Output of a DFT surrogate for known or invented materials (not first-principles results).

When Ni$_{5}$OSe$_{4}$ (I$\bar{4}$m2, tetragonal) is calculated with ML-r²SCAN, the E$_{form}$ is -0.36 eV/atom. When Na3LiZn2Si2Te8 (P3121) is calculated with ML-r2SCAN+rVV10, the E$_{form}$ is -0.61 eV/atom.